Machine-learning estimates, not calculations

Fm-3m TiN(100) on P-3m1 Ge2As2Te5(0001)
functional: ML-r2SCAN+rVV10
remark: this method failed a lab check: work of separation
work of separation: 0.71 J m-2

Ga(010) on Si2N2O(110) (sinoite structure)
functional: ML-r2SCAN+rVV10
remark: this method failed its lab check
work of separation: 1.52 J m-2

P-3m1 TiSe2(0001) on P63/mmc Li3P(0001)
functional: ML-r2SCAN+rVV10
remark: this method failed a lab check: work of separation
work of separation: 0.63 J m-2

face-centered cubic Rh(100)/tetragonal Ba₃SiO₅(001) junction
functional: ML-r2SCAN+rVV10
remark: this method failed a lab check: work of separation
work of separation: 1.32 J m-2

α-GaF₃(011̄2)/rhombohedral ZnPtF₆(011̄2) junction
functional: ML-r2SCAN+rVV10
work of separation: 1.44 J m-2

hexagonal AlB₂(0001)/hexagonal YGa₂(101̄1) junction
functional: ML-r2SCAN+rVV10
work of separation: 2.22 J m-2

B2 YbIn(110)/cubic Mg₂Si(111) junction
functional: ML-r2SCAN+rVV10
remark: this method failed a lab check: work of separation
work of separation: 1.26 J m-2

Cu3Au-type NbIr₃(100)/tetragonal Ga₂Te₅(101) junction
functional: ML-r2SCAN+rVV10
remark: this method failed a lab check: work of separation
work of separation: 3.17 J m-2

monoclinic CuAl(112̄)/tetragonal Cu₂HgGeS₄(103) junction
functional: ML-r2SCAN+rVV10
remark: this method failed a lab check: work of separation
work of separation: 1.41 J m-2

cubic ZrN(100)/cubic LaPt₂(111) junction
functional: ML-r2SCAN+rVV10
work of separation: 1.99 J m-2

TiAl3-type NbGa₃(001)/cubic ScAuSn(110) junction
functional: ML-r2SCAN+rVV10
remark: this method failed a lab check: work of separation
work of separation: 2.48 J m-2

tetragonal Hf₃Si₂(110)/tetragonal Nb₅Ge₃(110) junction
functional: ML-r2SCAN+rVV10
work of separation: 4.14 J m-2